Crystal & Symmetry & System & Functional & ΔE$_f$ [eV] \\
\hline
GeAs$_4$Se$_8$ & F$\bar{4}$3m, cubic & neutral Se vacancy (VSe), in the selenium-rich limit & ML-r²SCAN+rVV10 & 0.92 \\